These calculated values have been blurred a little, so none is exact

formula & space group & system & functional & remark & result \\
\hline
silicon & - & Bi_Si-Te_Si pair & approximate HSE06 & - & transition level above valence band (+1/0) 1.48 eV \\
HfO2 & Pca21 & La_Hf-Sc_Hf pair & approximate HSE06 & the host may rearrange around La_Hf–Sc_Hf(0) & ε(0/-2) referenced to the valence band edge 1.38 eV \\
zinc-blende GaP & F-43m & Si in place of one Ga atom next to a Si_Ga substitution & approximate HSE06 & - & neutral binding energy 0.55 eV \\
hexagonal La2O3 & P-3m1 & N on O's site next to a vacancy of La & approximate HSE06 & - & +2/+1 ionization level above the VBM 2.63 eV \\
GaAs & F-43m & titanium migration by the interstitial mechanism, zinc-blende, charge +1, unpaired electrons: 3 & approximate HSE06 & - & kinetic barrier to long-range diffusion (in all three dimensions) 1.18 eV \\
ZnO & P63mc & Ca substituting Zn and migrating via a Zn vacancy in the -2 charge state, wurtzite & approximate r2SCAN & - & migration enthalpy (within the (0 0 1) plane) 0.96 eV \\
ZnSe & F-43m & Ca substituting Zn and migrating via a Zn vacancy in the -2 charge state, zinc-blende & approximate r2SCAN & The r2SCAN search in 128 sites also met a path whose top is at only about 1.3 eV & migration barrier (in all three dimensions) 1.61 eV \\
β-Ga2O3 & - & In_Ga-O_i pair & approximate HSE06 & the host may rearrange around In_Ga–O_i(+2) & binding energy of the complex formed via In_Ga(0) + O_i(+1) + h⁺ → In_Ga–O_i(+2) 0.49 eV \\
BN & - & P on interstitial sites with charge +1, hexagonal, unpaired electrons: 2 & approximate HSE06 & - & rate-limiting migration barrier (within the (0 0 1) plane) 0.14 eV \\
orthorhombic Si2N2O & - & vacant nitrogen site & approximate HSE06 & v_N can rearrange into a lower defect; at or just beyond a band edge in HSE06 & thermodynamic -2/-3 level above the valence band 6.65 eV \\
β-Si3N4 & P63/m & complex of B replacing a Si atom and Si on the N site & approximate HSE06 & B_Si–Si_N(0) can rearrange into a lower defect; B_Si–Si_N can rearrange into a lower defect & thermodynamic charge transition level (+1/0) from the valence band 1.7 eV \\
HfSiO4 & I41/amd & Ti on Hf's site next to a vacancy of Si & approximate HSE06 & the host may rearrange around Ti_Hf–v_Si(-5); Ti_Hf–v_Si(-5) may not be converged; Ti_Hf–v_Si can rearrange into a lower defect; v_Si(-4) may not be converged; v_Si can rearrange into a lower defect & fixed-charge binding energy for Ti_Hf(-1) + v_Si(-4) → Ti_Hf–v_Si(-5) -0.71 eV \\